According to ML-HSE06 on a learned potential's paths, cadmium vacancy hopping in cadmium selenide (CdSe) in F4̄3m (ion charge: 2, path: the easiest) has an Em of 0.89 eV.
According to ML-r²SCAN+rVV10 with HSE06 band edges, hexagonal InGaO₃(0001) deposited on trigonal La₂O₃(0001) has a band offset VBM(InGaO₃) − VBM(La₂O₃) of -1.18 eV.